Approximate values from a learned model for real and hypothetical materials (not simulated directly).

Mg₂Co₂Ge (#71)
functional: ML-DFT-r2SCAN
estimated band-gap energy: 0.0 eV

Mg4CdS5 (I-4)
functional: ML-DFT-r2SCAN
modulus of rigidity (G): 21 GPa

MgO–In₀.₁₂₅Al₀.₆₈₇₅Ga₀.₁₈₇₅N heterointerface (substrate: ZnO(0001))
functional: ML-HSE06 with spin–orbit coupling
remark: this method failed a lab check
conduction-band edge of In₀.₁₂₅Al₀.₆₈₇₅Ga₀.₁₈₇₅N above that of MgO: -0.7 eV

Hf₂InN (#194)
functional: ML-DFT-r2SCAN
average linear thermal expansion coefficient at 300 K: 8 ppm/°C

tetragonal LaCuOSe(102) contacted by C49 ZrSi₂(010)
functional: ML-r2SCAN+rVV10 with HSE06 band edges
remark: this method failed a lab check
Schottky barrier to the conduction band: 1.2 eV

Sn₀.₄₄Hf₀.₂₈Si₀.₁₉In₀.₀₉O₁.₉₅₅ glass
functional: ML-r2SCAN+rVV10
remark: a learned potential made the glass
density: 6.6 g/cc

InGaBSb3 (Imm2), B on Ga's site, in the growth that favours it most
functional: ML-r2SCAN+rVV10 with HSE06 band edges
remark: further charges may be stable
ΔHf (EF = E_VBM + Eg/2): 1.8 eV

HfPd/ZrO₂ interface, with 7 O/nm² at the interface
functional: ML-DFT-r2SCAN
remark: a learned potential made the glass; this method failed a lab check
eWF: 3.7 eV